Estimated by a model fitted to DFT

With surrogate HSE06, we obtain for a complex of Br on the O sublattice and Ni at an interstitial site at nearest-neighbour separation in monoclinic HfO2 (space group P21/c) (remark: shallow levels aren't counted) a thermodynamic charge transition level (+6/+4) from the valence band of 0.14 eV.
With ML-predicted HSE06, we obtain for Na substituting for Sr next to a single C atom replacing O in tetragonal SrTiO3 (remark: shallow levels aren't counted) a ε(+5/+3) − E_V of 1.95 eV.
With surrogate HSE06, we obtain for a complex of Ga on the Al sublattice and N on the O sublattice at nearest-neighbour separation in alpha-Al2O3 (space group R-3c) (remark: shallow levels aren't counted) a -1/-3 charge-state transition energy above the VBM of 8.05 eV.
Calculations on the Cd_Si-V_Si pair in β-Si3N4 (space group P63/m) with surrogate HSE06 (remark: shallow levels aren't counted) yield a ε(-4/-5) − E_V of 3.66 eV.
With ML-estimated HSE06, we obtain for a nearest-neighbor pair of substitutional W on the Zr sublattice and Ag substituting for Zr in monoclinic ZrO2 (remark: shallow levels aren't counted) a ε(+2/+1) − E_V of 0.56 eV.
Calculations on Si on Al's site next to Zn on Al's site in wurtzite AlN (space group P63mc) with ML-HSE06 (remark: shallow levels aren't counted) yield a +1/0 level relative to the VBM of 0.41 eV.
Calculations on interstitial C next to interstitial Ni in 4H-SiC with surrogate HSE06 (remark: shallow levels aren't counted) yield a +1/0 thermodynamic level (from VBM) of 1.36 eV.
With estimated HSE06, we obtain for Be substituting for Si with one Li atom in place of a host Si atom as its nearest neighbour in α-quartz SiO2 (remark: shallow levels aren't counted) a transition level above valence band (-2/-3) of 4.74 eV.
Calculations on a complex of substitutional Hf on the B sublattice and a Sc atom occupying a B site in h-BN (space group P63/mmc) with estimated HSE06 (remark: shallow levels aren't counted) yield a +1/0 level relative to the VBM of 3.69 eV.
With ML-predicted HSE06, we obtain for substitutional Cd on the In site and Ni at an interstitial site side by side in zinc-blende InP (remark: shallow levels aren't counted) a location of ε(+1/0) above the valence band edge of 0.61 eV.
Calculations on N at an interstitial site directly beside S occupying one As site in zinc-blende GaAs with ML-predicted HSE06 (remark: shallow levels aren't counted) yield a +1/0 level relative to the VBM of 0.06 eV.
Calculations on the Cu_Al-Fe_Al pair in zinc-blende AlAs with ML-HSE06 (remark: shallow levels aren't counted) yield a transition level for -1/-2 relative to the VBM of 1.11 eV.